Machine-learning estimates for known or invented materials (not calculations)

| formula | symmetry | functional | band gap E$_{g}$ neglecting spin-orbit coupling (r2SCAN) [eV] |
|---|---|---|---|
| Fe4O4ICl3 | P4mm | ML-r2SCAN | 0.87 |
| Ca4PaS2Br5F4 | R-3m | ML-r2SCAN | 2.30 |
| AlSb$_{2}$O$_{4}$F | P4/mmm | ML-r2SCAN | 1.68 |
| Si$_{10}$H$_{19}$NO$_{6}$ | P1 | ML-r2SCAN | 4.54 |
| TlPF$_{6}$ | Pa$\bar{3}$ | ML-r2SCAN | 6.38 |
| francium nickel telluride Fr$_{2}$NiTe$_{2}$ | Immm | ML-r2SCAN | 0.71 |
| Rb$_{3}$Hf$_{2}$P$_{5}$S$_{18}$ | Cc | ML-r2SCAN | 2.44 |
| Ca3Lu2WO9 | P-3m1 | ML-r2SCAN | 2.77 |
| C20H13ClO2S | P-1 | ML-r2SCAN | 2.70 |
| PbSbO$_{2}$I | Cmcm | ML-r2SCAN | 2.25 |
| SrIn2Se4 | Fd-3m | ML-r2SCAN | 1.37 |
| P$_{2}$TeO$_{6}$ | C2/c | ML-r2SCAN | 3.76 |
| scandium gallium bismuth oxide Sc$_{2}$GaBiO$_{8}$ | I23 | ML-r2SCAN | 1.35 |
| Cs-Sr-Bi compound CsSrBi | P4/nmm | ML-r2SCAN | 1.39 |
| Mg$_{2}$ZnBP$_{3}$ | P6$_{3}$/mmc | ML-r2SCAN | 0.75 |
| lanthanum indium tungsten oxide LaInWO$_{6}$ | P$\bar{3}$1c | ML-r2SCAN | 3.19 |
| AlIn$_{2}$Ga$_{3}$Te$_{3}$S$_{6}$ | Pcca | ML-r2SCAN | 1.85 |
| C$_{15}$H$_{12}$Cl$_{2}$P$_{2}$ | P2/m | ML-r2SCAN | 3.40 |
| Li₂PtCl₆ | Fm-3m, #225 | ML-r2SCAN | 2.13 |
| yttrium hafnium fluoride YHf$_{3}$F$_{15}$ | R$\bar{3}$c | ML-r2SCAN | 7.55 |
| barium magnesium titanium telluride BaMgTiTe$_{4}$ | I$\bar{4}$ | ML-r2SCAN | 1.22 |
| SbPSe$_{4}$ | P2$_{1}$/m | ML-r2SCAN | 0.98 |
| Ge$_{2}$H$_{6}$S$_{2}$ | P2$_{1}$/c | ML-r2SCAN | 3.81 |
| Lu$_{2}$Cu$_{2}$O$_{2}$SeTe | P4mm | ML-r2SCAN | 1.36 |
| RbLiSnAs₂ | C2/m, #12 | ML-r2SCAN | 0.31 |
| barium lead zinc fluoride BaPbZn$_{2}$F$_{8}$ | I$\bar{4}$ | ML-r2SCAN | 5.37 |
| CsCu$_{2}$ICl$_{2}$ | P2$_{1}$/m | ML-r2SCAN | 2.52 |
| C$_{5}$H$_{6}$Ta$_{3}$TlS$_{7}$ | P2$_{1}$/m | ML-r2SCAN | 1.41 |
| TlMn3Cl7 | C2/m | ML-r2SCAN | 3.31 |
| calcium chromium oxide CaCr$_{2}$O$_{7}$ | P2$_{1}$ | ML-r2SCAN | 2.75 |
| C$_{15}$H$_{14}$Ru$_{4}$S | P2$_{1}$ | ML-r2SCAN | 1.71 |
| Ba$_{2}$Sc$_{2}$Ge$_{2}$Au$_{4}$S$_{13}$ | Pc | ML-r2SCAN | 1.42 |